Compound, Symmetry, Theory, Single-crystal elastic constant C13 [GPa]
Zr3Ta9CrTe12S14, R-3m, ML-r²SCAN+rVV10, 11